Within ML-r2SCAN+rVV10 with HSE06 band edges, Fm-3m SrS(100) on Fm-3m BaO(100) is found to have a valence offset (film less substrate) of 0.1 eV.
Hg<sub>0.125</sub>Cd<sub>0.875</sub>S/GaAs<sub>0.0625</sub>Sb<sub>0.9375</sub> on InP(001) was studied in ML-HSE06 + spin-orbit coupling (remark: this method failed a lab check), where its hole barrier from the first layer into the second equals -2.0 eV.
Within ML-r2SCAN with HSE06 band edges, Ti3Ir on diamond(001) (remark: this method failed a lab check) is found to have an electron barrier of 3.7 eV.
Within ML-r2SCAN, NiCo (space group P4mm) is found to have a plasma frequency of 7.2 eV.